Estimated by a model fitted to DFT

α-quartz SiO2, Li on Si's site next to Zr on Si's site by surrogate HSE06 => pair binding energy at total charge -2 0.77 eV
4H-silicon carbide, complex formed by vanadium at an interstitial site and a Si vacancy by ML-estimated HSE => binding energy (positive if they attract) (between neutral defects) 5.83 eV
bulk 2H-WSe2, V_W defect paired with one Hf atom in place of a host W atom at nearest-neighbour distance by surrogate HSE06 => binding energy (positive if they attract) (Hf_W(-2) + v_W(-1) → Hf_W–v_W(-3)) 0.16 eV
monoclinic HfO2 in P21/c, I on O's site next to Sr on Hf's site by ML-estimated HSE06 => association energy for I_O(+1) + Sr_Hf(-2) → I_O–Sr_Hf(-1) 1.22 eV
antiferrodistortive SrTiO3, substitutional Mo on the Sr site in the first coordination shell of C at a site normally held by O by surrogate HSE06 => binding energy (positive if they attract) (C_O(+1) + Mo_Sr(+1) → C_O–Mo_Sr(+2)) 1.47 eV
wurtzite ZnO, interstitial Fe beside an Y_Zn substitution by ML-estimated HSE06 => binding energy for all-neutral constituents 0.08 eV
crystalline InGaZnO4, with Ga and Zn ordered in rows, Si_In-V_In complex by estimated HSE06 => reaction energy gain for Si_In(+1) + v_In(-3) → Si_In–v_In(-2) 1.53 eV
monoclinic ZrO2 in P21/c, complex of a Mg atom occupying a Zr site and Zn on the Zr site by estimated HSE06 => binding energy (positive if they attract) (Mg_Zr(-2) + Zn_Zr(-2) → Mg_Zr–Zn_Zr(-4)) -0.53 eV
CuAu-type InGaAs2, In monovacancy and the Sr_In substitutional defect on neighbouring sites, an ordered alloy by surrogate HSE06 => charge-conserving binding energy for Sr_In(-1) + v_In(-1) → Sr_In–v_In(-2) 0.18 eV
zinc-blende InP in F-43m, interstitial C next to interstitial C by estimated HSE06 => binding energy of the neutral pair 2.41 eV
zinc-blende GaAs in F-43m, As_Ga-Na_Ga complex by estimated HSE06 => binding energy (positive if they attract) (As_Ga(+1) + Na_Ga(-2) → As_Ga–Na_Ga(-1)) 0.73 eV
diamond cubic Si in Fd-3m, interstitial C next to interstitial Si by estimated HSE06 => charge-conserving binding energy for C_i(0) + Si_i(0) → C_i–Si_i(0) 3.27 eV
cassiterite (SnO2), complex of Ti in place of one Sn atom and a F interstitial by surrogate HSE06 => energy lowering upon pairing, Ti_Sn(+1) + F_i(0) → Ti_Sn–F_i(+1) 0.78 eV
wurtzite GaN, iron substituting for gallium paired with yttrium substituting for gallium by estimated HSE06 => binding energy associated with Fe_Ga(-1) + Y_Ga(0) → Fe_Ga–Y_Ga(-1) 0.13 eV
bixbyite In2O3, Ti substituting for In and W occupying one In site on neighbouring sites by ML-HSE06 => binding energy of the pair in charge state +3 -0.51 eV
α-Al2O3, one S atom in place of a host O atom directly beside interstitial H by ML-HSE06 => binding energy (positive if they attract) (between neutral defects) 0.07 eV
zinc-blende SiGe, nearest-neighbour configuration of Cd on the Ge sublattice and Lu at a site normally held by Ge, an ordered alloy by estimated HSE06 => binding energy for Cd_Ge(0) + Lu_Ge(+1) → Cd_Ge–Lu_Ge(+1) 0.69 eV
beta-Si3N4 in P63/m, interstitial C beside As in place of one Si atom by ML-HSE06 => binding energy for E_F pinned at the valence band's top -1.42 eV
2H-WS2 in P63/mmc, P on W's site next to interstitial vanadium (V, which isn't a vacancy) by ML-DFT-HSE06 => binding energy of the complex (P<sub>W</sub>′ + vanadium<sub>i</sub><sup>•</sup> ⇌ (P<sub>W</sub>-vanadium<sub>i</sub>)<sup>×</sup>, energy released on pairing) 1.04 eV
β-Ga2O3 in C2/m, La_Ga substitutional defect in the first coordination shell of Cd on the Ga sublattice by ML-HSE06 => charge-conserving binding energy for Cd_Ga(+1) + La_Ga(0) → Cd_Ga–La_Ga(+1) 0.32 eV
C in Fd-3m, Cu at an interstitial site adjacent to Be at an interstitial site by surrogate HSE06 => binding energy at E_F = the valence band's top -0.73 eV
HfZrO4 in Pc, Ga at a site normally held by Zr adjacent to the H_i defect, an ordered alloy by ML-predicted HSE06 => energy gain upon Ga_Zr(-1) + H_i(+1) → Ga_Zr–H_i(0) 0.6 eV
wurtzite AlN, Mn on Al's site next to Sn on Al's site by ML-HSE06 => binding energy (Fermi level at the valence band's top) -1.05 eV
tetragonal SnO, Ge occupying one Sn site paired with Ta occupying one Sn site at nearest-neighbour distance by ML-estimated HSE06 => reaction energy gain for Ge_Sn(0) + Ta_Sn(+1) → Ge_Sn–Ta_Sn(+1) 0.02 eV
hexagonal La2O3, Li_La-Zr_La complex by surrogate HSE06 => pair binding energy for a Fermi level at the conduction band's bottom 0.18 eV
sphalerite ZnSe, F on Se's site next to Y on Zn's site by ML-HSE06 => reaction energy gain for F_Se(+1) + Y_Zn(+1) → F_Se–Y_Zn(+2) 0.04 eV